{"compound": "In2Au4Y3", "space_group": "No. 38", "system": "(001)-oriented surface", "method": "ML-RPBE", "adsorption energy of OH by RPBE [eV]": -1.5}
{"compound": "Y2Cu3", "space_group": "Cmcm", "system": "(111) surface", "method": "ML-RPBE", "adsorption energy of C by RPBE [eV]": 2.2}
{"compound": "TaSc3C3O", "space_group": "No. 160", "system": "(01-18)-oriented surface", "method": "ML-r2SCAN meta-GGA", "adsorption energy of H by r2SCAN [eV]": -0.9}
{"compound": "Nb3Si5P", "space_group": "No. 5", "system": "(001)-oriented surface", "method": "an ML model of the study of adsorption in HSE06+D4 (starting from r²SCAN+rVV10's structures)", "adsorption energy of H by HSE06+D4 [eV]": -0.5}